Estimates for ideal, clean interfaces

Q: What does estimated r2SCAN+rVV10 give for TaP (001)/Er (10-11)?
A: The interface separation energy is 3.9 J/m^2.

Q: What does estimated r2SCAN+rVV10 give for CuPd(110) on N-ended TaN(0001) (tungsten carbide structure) (remark: this method has passed no lab check, and failed one on pairs that react)?
A: The work of interfacial separation per unit area is 2.6 J/m^2.

Task: estimate the estimated r2SCAN+rVV10 result for Nd (0001)/NiSi2 (111).
Answer: interface separation energy 3.5 J/m^2

Q: What does estimated r2SCAN+rVV10 give for PaIr3 (100)/AlB2-type YSi2 (10-11)?
A: The interface separation energy is 4.5 J/m^2.